* fcc Th (111) on an InSe (0001) (P-6m2) substrate: ML-r2SCAN+rVV10 with HSE06 band edges (remark: this method failed a lab check) electron barrier 0.70 eV
* Zr₄CrAs [P4/mcc]: ML-r2SCAN resistivity at 300 K 127 μΩ cm
* interface of GaSb₀.₈₁₂₅As₀.₁₈₇₅ with MgTe₀.₇₅Se₀.₂₅, pseudomorphic on InAs(001): ML-HSE06 with spin–orbit coupling (remark: this method failed a lab check) hole barrier from the first layer into the second 1.43 eV
* MnCuAg(0001) surface [P6₃/mmc]: ML-r2SCAN work function 3.94 eV
* Ba₂SrLu₃Ag₃Te₉ [P2₁/m]: ML-r2SCAN+rVV10 formation energy -1.40 eV per atom
* MnAl₃ZnCo₄Ni₄As₃ [Pm]: ML-r2SCAN predicted band gap 0.00 eV
* interface of β-Ga₁.₂₅Al₀.₇₅O₃ with β-La₁.₅Lu₀.₅O₃, pseudomorphic on β-Al₀.₂₅Ga₁.₇₅O₃(010): an ML model of a dielectric-dependent hybrid with spin–orbit coupling (remark: this method failed a lab check) hole barrier from the first layer into the second -0.49 eV
* K₂AuPuO₆ [I4/mmm]: ML-r2SCAN (remark: without LO-TO splitting) highest zone-center phonon frequency 767 cm⁻¹
* TlGa₃(BO₃)₄ [P2/c]: ML-PBEsol+U static dielectric constant 12.7
* cubic MgTe₂ (100)/tetragonal HgI₂ (001): ML-r2SCAN+rVV10 with HSE06 band edges valence offset (film less substrate) 0.89 eV
* CuMg₃As [P4/nmm]: ML-r2SCAN plasma frequency 4.32 eV
* Ca2Eu2Mn3Cr3Au2 [I-42m]: ML-r2SCAN bulk modulus 49.7 GPa